Neural-network predictions for real and hypothetical materials (not first-principles results):

Al3Ba3SbSi2O14(10-10) in #150 was studied in ML-r2SCAN, where its specific surface energy equals 1.15 J/m².